Estimates, from a fitted model

ML-estimated band gap [eV]
Cs3Se8SmSnYb2 1.69
LiIn0.4Ga0.6O2 4.51
V3PH5C2SO3 2.10
BiOCl0.06I0.94 1.75
InKO2 3.81
Cs2Sn2Se5 (C2/c) 1.93
Sr3N0.92O0.0564S0.0036Sb 1.14
BiSe0.95S0.05I 1.33